| formula | space group | method | remark | result |
|---|---|---|---|---|
| orthorhombic Ca11Y3Mn8Cr6O34 | Pmc21 | ML-r²SCAN+U and HSE06 | - | ε_inf 4.5 |
| Pm-3m AuZn(110) on Fm-3m SrO(100) | - | ML-r²SCAN+rVV10 with HSE06 band edges | this method failed a lab check | barrier height ΦBn 2.2 eV |
| PbSe (111)/MgPd (111) junction | - | ML-r²SCAN+rVV10 | this method failed a lab check | separation work 1.4 J/m^2 |
| Hf (10-10)/ML ZrSe3 | - | ML-r²SCAN+rVV10 with HSE06 band edges | this method failed a lab check | barrier height ΦBn 0.1 eV |